Estimates, from a fitted model

Columns: ML-estimated lattice constant c [Å]; ML-estimated bulk modulus K [GPa]; ML-estimated Debye temperature [K]; ML-estimated average atomic volume [Å³]
YTi2CsO6 (P4mm) = 7.63, 110, 433, 13.15
NiFeKF6 (P42/mnm) = 8.52, 54, 367, 13.77
InBaLa3S7 (P63) = 9.39, 59, 263, 25.2
Zn0.53Fe0.47Cu2GeSe4 (I-42m) = 11.88, 66, 255, 21.8
GdHf2Si2 (P-3m1) = 7.57, 110, 317, 20.1
RbSr0.3Ba0.7CO3F (P-6m2) = 5.70, 45, 288, 17.33
Cu4Ga8Zr (P6/mmm) = 7.63, 110, 351, 15.00
Zn0.92Co0.08Sb2O4 (P42/mbc) = 6.55, 49, 249, 15.39